# A fitted model's guesses for materials that may not exist

- C2H6O6S2Ba (Cc): ML-r²SCAN+rVV10 estimated lowest direct bandgap 4.80 eV
- ZrTi3Sn4W4O28 (P-1): ML-HSE06 hybrid DFT estimated lowest direct bandgap 3.94 eV
- Ba₄LuTaSb₂O₄ (P4̄3m, #215): ML-r2SCAN meta-GGA estimated lowest direct bandgap 0.71 eV
- KH2F3 (C2/c): ML-r2SCAN meta-GGA estimated lowest direct bandgap 8.27 eV